Ge2V2UO12 (Pbcn) was studied in ML-hybrid DFT (HSE06), where its estimated band-gap energy equals 3.95 eV.